Estimates, from a fitted model

# ML-estimated static dielectric constant ε(0)
MgTiGa2O6 18
zinc cadmium tungsten oxide (Zn0.9Cd0.1WO4) 15
Na4SeO5 7.5
As3Be3Ca4ClO12 (No. 218) 8
KTbMoWO8 (I41/a) 11
La0.24Gd0.76VO4 12
CaZrSi3O9 8
zirconium bromide (ZrBr4) 6.0